Surrogate-model predictions

crystal & theory & remark & work of separation [J/m²] \\
\hline
P-62m Pd2Si(0001) on Pm-3m MgPd(110) & surrogate r²SCAN+rVV10 & - & 2.71 \\
RuSi(110)/NdPdBi(100) interface & surrogate r²SCAN+rVV10 & - & 2.3 \\
cubic GeTe(100)/Bi$_{2}$O$_{3}$(010) interface & surrogate r²SCAN+rVV10 & - & 0.34 \\
ThRh$_{3}$(110)/PdHg(111) interface & surrogate r²SCAN+rVV10 & - & 3.18 \\
Pd(111)/cubic LaAlO$_{3}$(110) interface & surrogate r²SCAN+rVV10 & this method failed a lab check: work of separation & 1.49 \\
Ti$_{3}$InN(110)/SrCuAs(10$\bar{1}$2) interface & surrogate r²SCAN+rVV10 & this method failed a lab check: work of separation & 2.37 \\
P63/mmc PtSb(10-10) on I-42d MgGeP2(110) & surrogate r²SCAN+rVV10 & this method failed a lab check: work of separation & 1.4 \\
Fe$_{3}$Al(110)/ScAlN$_{2}$(110) [wurtzite (10-10)] interface & surrogate r²SCAN+rVV10 & this method failed a lab check: work of separation & 2.3 \\
Ag(110)/V$_{3}$Sn(110) interface & surrogate r²SCAN+rVV10 & - & 3.46 \\
Fm-3m Cu(111) on Pm-3n W(100) & surrogate r²SCAN+rVV10 & - & 4.38 \\
TaO$_{2}$(100)/Nb$_{5}$Si$_{3}$(101) interface & surrogate r²SCAN+rVV10 & - & 2.38 \\
cubic TaN(100)/CaAg(010) interface & surrogate r²SCAN+rVV10 & - & 1.18 \\
HfSi(210)/Cu(110) interface & surrogate r²SCAN+rVV10 & - & 2.94 \\
Co$_{2}$Si(001)/VNi$_{3}$(001) interface & surrogate r²SCAN+rVV10 & - & 5.18 \\
Ru(10$\bar{1}$0)/YZn(111) interface & surrogate r²SCAN+rVV10 & - & 3.82 \\
Fm-3m LaSb(100) on P63mc MgTe(10-10) & surrogate r²SCAN+rVV10 & this method failed a lab check: work of separation & 0.52 \\
I-42m Cu2CdSiTe4(001) on Pnma AlO2H(100) & surrogate r²SCAN+rVV10 & - & 0.38 \\
tetragonal ZrO$_{2}$(100)/Ba$_{3}$W$_{2}$O$_{9}$(01$\bar{1}$2) interface & surrogate r²SCAN+rVV10 & - & 1.09 \\
MgAu(110)/Ca$_{2}$V$_{2}$O$_{7}$(001) interface & surrogate r²SCAN+rVV10 & this method failed a lab check: work of separation & 1.24 \\
AcH$_{2}$(110)/PtGe$_{2}$(110) interface & surrogate r²SCAN+rVV10 & - & 1.67 \\
Al(111)/Mo-terminated Mo$_{3}$Si(110) & surrogate r²SCAN+rVV10 & this method has passed no lab check, and failed one on pairs that react & 4.25 \\
NbC(100)/PdSi(111) interface & surrogate r²SCAN+rVV10 & - & 1.66 \\
P-1 HfZrO4(001) [baddeleyite (001)] on P4/mbm KAlF4(001) & surrogate r²SCAN+rVV10 & - & 0.29 \\
NiSi$_{2}$(110)/c-BN(110) interface & surrogate r²SCAN+rVV10 & this method failed a lab check: work of separation & 0.96 \\